A fitted model's guesses for known or invented materials (not first-principles results):

[ML-HSE06+SOC] ZnSe0.9375Te0.0625/AlAs0.9375Sb0.0625 on In0.8125Ga0.1875P(001) (remark: this method failed a lab check): hole barrier from the first layer into the second = -0.44 eV